Estimates, from a fitted model

# ML-estimated C_44 [GPa]
ZnAu0.94Cu0.06 = 52
PtF = 23
Sb6.71Te0.29Mo3 = 68
KBr0.29Cl0.71 = 6.2
Mg0.98Fe0.02O = 150
Dy3 Li1 O9 Zr2 = 75
CrCoPd = 110
N1 O4 Yb1 = 35
Ba3 Bi1 Cd6 Sb7 = 19
Ca0.12La1.88C2.949 = 32
CsGe0.02Si0.98 = 7.1
Hg1 I6 Sn1 = 10
Fe0.17Ni0.83 = 120
KCl0.72Br0.28 = 6.2
Ag9 Au3 Zr1 = 43
Dy2Ti1.8Ir0.2O7 = 90